Machine-learning estimates, not calculations

formula, symmetry, system, functional, remark, (0/−2) thermodynamic transition level above the valence band edge [eV]
HfO2, Pca21, S on O's site next to Sr on Hf's site, surrogate DFT-HSE06, shallow levels aren't counted, 2.52